BaSn0.75Hf0.25O3/SrSn0.5Hf0.5O3 heterojunction (substrate: CaZr0.5Ti0.5O3(001)) by an ML model of a dielectric-dependent hybrid + SOC (remark: this method failed a lab check) => CBM of SrHf0.5Sn0.5O3 relative to BaHf0.25Sn0.75O3 1.95 eV